Machine-learning estimates, not calculations

Task: estimate the surrogate HSE06 result for I on the C site next to interstitial N in 4H-SiC (remark: shallow levels aren't counted).
Answer: thermodynamic +2/+1 level above the valence band 2.27 eV

Task: estimate the ML-predicted HSE06 result for N substituting for O beside Li at an Al site in θ-Al2O3 (remark: shallow levels aren't counted).
Answer: E(+2/+1) − E_VBM 1.65 eV

Q: What does ML-HSE06 give for a complex of the Ga-on-Si substitution and the Sn_Si substitutional defect at nearest-neighbour separation in low quartz (SiO2) (remark: shallow levels aren't counted)?
A: The transition level above valence band (+1/0) is 0.16 eV.

Q: What does surrogate HSE06 give for a complex of B replacing a Zr atom and a Si_Zr substitution in monoclinic ZrO2 (remark: shallow levels aren't counted)?
A: The energy of the +1/0 transition above the valence band top is 0.91 eV.

Q: What does ML-predicted HSE06 give for a vacancy of Sc next to interstitial C in bixbyite Sc2O3 (remark: shallow levels aren't counted)?
A: The ε(-2/-3) − E_V is 4.5 eV.

Q: What does ML-HSE06 give for C on B's site next to Y on B's site in c-BN (remark: shallow levels aren't counted)?
A: The location of ε(+1/-1) above the valence band edge is 4.81 eV.

Task: estimate the ML-predicted HSE06 result for a complex of an As_Ga substitution and a Be_i interstitial in wurtzite GaN [P63mc] (remark: shallow levels aren't counted).
Answer: +2/+1 ionization level above the VBM 2.88 eV

Q: What does ML-predicted HSE06 give for Se at an As site next to substitutional Ta on the Ga sublattice in zinc-blende GaAs (remark: shallow levels aren't counted)?
A: The thermodynamic charge transition level (+2/+1) from the valence band is 0.37 eV.

Task: estimate the ML-estimated HSE06 result for germanium replacing a molybdenum atom next to tungsten at a molybdenum site in bulk 2H-MoS2 (remark: shallow levels aren't counted).
Answer: thermodynamic charge transition level (-1/-2) from the valence band 0.82 eV

Q: What does ML-predicted HSE06 give for C substituting for La with the Sr-on-La substitution as its nearest neighbour in hexagonal La2O3 (remark: shallow levels aren't counted)?
A: The ε(+3/+2) referenced to the valence band edge is 0.45 eV.

Q: What does ML-HSE06 give for the Ge_Ga-Co_i pair in β-Ga2O3 (remark: shallow levels aren't counted)?
A: The ε(+2/0) referenced to the valence band edge is 4.04 eV.

Q: What does surrogate HSE06 give for a single Si atom replacing O directly beside the In-on-Hf substitution in monoclinic HfO2 (remark: shallow levels aren't counted)?
A: The +5/+3 level, VBM-referenced is 2.18 eV.

Q: What does ML-HSE06 give for a complex of a Ge_Zr substitution and Si on the Hf site in HfZrO4 [Pc] (an ordered alloy) (remark: shallow levels aren't counted)?
A: The transition level for 0/-2 relative to the VBM is 4.15 eV.

Task: estimate the surrogate HSE06 result for the nearest-neighbour configuration of Fe occupying one Hf site and one Na atom in place of a host Si atom in hafnon, HfSiO4 (remark: shallow levels aren't counted).
Answer: ε(-4/-5) above the valence band maximum 5.59 eV

Task: estimate the ML-predicted HSE06 result for In on the Si sublattice and the Si vacancy side by side in beta-Si3N4 [P63/m] (remark: shallow levels aren't counted).
Answer: transition level above valence band (-3/-4) 3.58 eV

Q: What does surrogate HSE06 give for the B_Ti substitutional defect immediately neighbouring O at an interstitial site in tetragonal SrTiO3 (remark: shallow levels aren't counted)?
A: The transition level for 0/-1 relative to the VBM is 1.03 eV.

Q: What does surrogate HSE06 give for interstitial Na beside Sc replacing a Zn atom in zinc-blende ZnS [F-43m] (remark: shallow levels aren't counted)?
A: The thermodynamic +2/0 level above the valence band is 2.62 eV.

Q: What does ML-HSE06 give for Nb substituting for Si next to a Cl interstitial in Si-I (remark: shallow levels aren't counted)?
A: The E(+2/+1) − E_VBM is 0.44 eV.

Task: estimate the estimated HSE06 result for the 1NN complex of the Al-on-Zr substitution with the As-on-Si substitution in zircon, ZrSiO4 (remark: shallow levels aren't counted).
Answer: ε(0/-2) referenced to the valence band edge 4.83 eV

Q: What does ML-estimated HSE06 give for substitutional sodium on the magnesium sublattice beside carbon replacing an oxygen atom in B1 MgO (remark: shallow levels aren't counted)?
A: The +2/+1 ionization level above the VBM is 2.12 eV.

Q: What does ML-estimated HSE06 give for a nearest-neighbor pair of interstitial sodium and a Re_Be substitution in wurtzite BeO (remark: shallow levels aren't counted)?
A: The ε(-2/-3) referenced to the valence band edge is 9.56 eV.

Task: estimate the surrogate HSE06 result for the 1NN complex of a single B atom replacing Al with a single Ni interstitial in wurtzite AlN (remark: shallow levels aren't counted).
Answer: thermodynamic +1/0 level above the valence band 2.72 eV

Q: What does ML-estimated DFT-HSE06 give for the complex formed by Ca replacing W and a vanadium interstitial defect in 2H-WS₂ (remark: shallow levels aren't counted)?
A: The (+/0) CTL above the VBM is 0.1 eV.

Task: estimate the ML-estimated HSE06 result for F on O's site next to La on Ge's site in rutile GeO2 (remark: shallow levels aren't counted).
Answer: position of the +2/+1 level above the VBM 0.18 eV